# Learned estimates of DFT results for real and hypothetical materials

KrF2(112) grown on orthorhombic CaSnO3(010) by ML-r²SCAN+rVV10 with HSE06 band edges -> valence offset (film less substrate) -1.15 eV
KMgF3(100) grown on HgCdO2(11-1) by ML-r²SCAN+rVV10 with HSE06 band edges -> valence offset (film less substrate) -3.15 eV
SrF2(111) grown on La4Ti3O12(0001) by ML-r²SCAN+rVV10 with HSE06 band edges -> valence offset (film less substrate) -2.89 eV
Pnma SrHfO3(001) on I4/mmm Ba2SnO4(001) by ML-r²SCAN+rVV10 with HSE06 band edges -> valence offset (film less substrate) -0.50 eV
LiOH(001) grown on trigonal SiO2(01-11) by ML-r²SCAN+rVV10 with HSE06 band edges -> valence offset (film less substrate) 1.53 eV
Imma MgB7(011) on Fd-3m Ge(100) by ML-r²SCAN+rVV10 with HSE06 band edges -> valence offset (film less substrate) -0.90 eV
KCl(100) grown on ZnAs2(100) by ML-r²SCAN+rVV10 with HSE06 band edges -> valence offset (film less substrate) -3.74 eV
RbLuSe2(0001) grown on orthorhombic CsPbBr3(010) by ML-r²SCAN+rVV10 with HSE06 band edges -> valence offset (film less substrate) 1.52 eV
Sr2Ge(001) grown on SnO2(100), coincidence cell 2 by ML-r²SCAN+rVV10 with HSE06 band edges -> valence offset (film less substrate) 3.52 eV
R-3m Sr2NI(10-14) on Pnma SrGd2O4(001) by ML-r²SCAN+rVV10 with HSE06 band edges (remark: 4f levels left out) -> valence offset (film less substrate) 2.01 eV
P4/nmm LaCuOS(102) on I4/mmm Ca2ZnN2(001) by ML-r²SCAN+rVV10 with HSE06 band edges -> valence offset (film less substrate) -0.48 eV
BaF2(111) grown on Na2Te(111) by ML-r²SCAN+rVV10 with HSE06 band edges -> valence offset (film less substrate) -4.68 eV